amorphous silicon calcium oxynitride (Ca/(Si+Ca) = 0.03, N/(N+O) = 0.5)
functional: ML-r2SCAN+rVV10
remark: a learned potential made the glass
density: 2.73 g cm⁻³

amorphous Fe0.9B0.07P0.03 alloy
functional: ML-DFT-r2SCAN
remark: a learned potential made the glass
density: 7.45 g cm⁻³